crystal, method, remark, result
"GaAs1−xSbx (x = 0.5)/Al0.375Ga0.625As0.875Sb0.125 heterojunction, coherently strained to (001)-oriented GaAs", ML-HSE06+SOC, this method failed a lab check, conduction band offset ΔEc (positive if lower in GaAs0.5Sb0.5) 0.09 eV
"Mg0.0625Cd0.0625Zn0.875O/In0.1875Al0.0625Ga0.75N heterojunction, coherently strained to (0001)-oriented GaN", ML-HSE06+SOC, this method failed a lab check, valence band offset ΔEv (positive if lower in In0.1875Al0.0625Ga0.75N) -0.07 eV